{"compound": "SrMg4LaIn2", "space_group": "R-3m", "method": "ML-r2SCAN", "ρ × λ (best axis) [×10⁻¹⁶ Ω m²]": 23.3}
{"compound": "Ca₂Ni₄SnGe₃", "space_group": "P4̄m2", "method": "ML-r2SCAN", "ρ × λ (best axis) [×10⁻¹⁶ Ω m²]": 9.7}
{"compound": "La₂Y₃Cu₃", "space_group": "P4/mmm", "method": "ML-r2SCAN", "ρ × λ (best axis) [×10⁻¹⁶ Ω m²]": 12.4}
{"compound": "YCuGePPt", "space_group": "P4/nmm", "method": "ML-r2SCAN", "ρ × λ (best axis) [×10⁻¹⁶ Ω m²]": 18.1}
{"compound": "EuCuIn4", "space_group": "Cmcm", "method": "ML-r2SCAN", "ρ × λ (best axis) [×10⁻¹⁶ Ω m²]": 17.5}
{"compound": "Zr6PtGa2", "space_group": "P-62m", "method": "ML-r2SCAN", "ρ × λ (best axis) [×10⁻¹⁶ Ω m²]": 6.16}
{"compound": "NiPd₂GaSi₂", "space_group": "Pnma", "method": "ML-r2SCAN", "ρ × λ (best axis) [×10⁻¹⁶ Ω m²]": 12.4}
{"compound": "TaNb₂Al₃Mo₁₂", "space_group": "P4̄m2", "method": "ML-r2SCAN", "ρ × λ (best axis) [×10⁻¹⁶ Ω m²]": 12.6}
{"compound": "Zr₆Ta₁₂Cd₂Si₃AgB₆", "space_group": "P2/m", "method": "ML-r2SCAN", "ρ × λ (best axis) [×10⁻¹⁶ Ω m²]": 15.4}
{"compound": "Y₃Mg₃FeIr₄", "space_group": "P6₃/mmc", "method": "ML-r2SCAN", "ρ × λ (best axis) [×10⁻¹⁶ Ω m²]": 24.0}
{"compound": "La2NiZnP4", "space_group": "I-42d", "method": "ML-r2SCAN", "ρ × λ (best axis) [×10⁻¹⁶ Ω m²]": 16.3}
{"compound": "Y₆Ga₂Ag₆Sb₄Ru₃", "space_group": "Pnma", "method": "ML-r2SCAN", "ρ × λ (best axis) [×10⁻¹⁶ Ω m²]": 32.6}